Surrogate-model predictions

- cubic NiMnSb(110) on rhombohedral CuGaO2(01-12): ML-r²SCAN+rVV10 (remark: this method failed a lab check: work of separation) work of separation 1.18 J/m²
- Fd-3m LuIr2(110) on Cmcm HfSi2(010): ML-r²SCAN+rVV10 work of separation 5.02 J/m²
- Ir(111)/MgB2(10−11) interface: ML-r²SCAN+rVV10 (remark: this method has passed no lab check, and failed one on pairs that react) work of separation 3.91 J/m²
- P4/mmm NbIr(101) on I4/mmm Pa(110): ML-r²SCAN+rVV10 work of separation 4.31 J/m²
- cubic AlP(100) on rhombohedral KSmS2(10-14): ML-r²SCAN+rVV10 work of separation 0.84 J/m²
- cubic LaPt2(111) on full-Heusler Co2FeAl(110): ML-r²SCAN+rVV10 work of separation 2.83 J/m²
- tetragonal Zr2Si(101) on body-centered cubic Ta(100): ML-r²SCAN+rVV10 work of separation 4.01 J/m²
- orthorhombic La2TiO5(001) on cubic Li2Te(111): ML-r²SCAN+rVV10 work of separation 1.05 J/m²
- cubic TmAu(110) on cubic Rb2SnCl6(110): ML-r²SCAN+rVV10 (remark: this method failed a lab check: work of separation) work of separation 1.58 J/m²
- cubic LaRh2(100) on cubic SrTiO3(100): ML-r²SCAN+rVV10 (remark: this method failed a lab check: work of separation) work of separation 2.17 J/m²
- fcc Cu(110) on cubic HfB12(110): ML-r²SCAN+rVV10 work of separation 3.99 J/m²
- Im-3m Mo(100) on P42/mnm CoGa3(001): ML-r²SCAN+rVV10 work of separation 4.35 J/m²
- cubic TaC(100) on TiO2(100) [P4_2/mnm]: ML-r²SCAN+rVV10 (remark: this method failed a lab check: work of separation) work of separation 0.91 J/m²
- trigonal SiTe2(10-10) on face-centered cubic Al(110): ML-r²SCAN+rVV10 work of separation 0.89 J/m²
- Pm-3m YMg(111) on Cmcm ScGe(001): ML-r²SCAN+rVV10 work of separation 1.9 J/m²
- rhombohedral RbTmS2(0001) on cubic AlAs(110): ML-r²SCAN+rVV10 work of separation 0.19 J/m²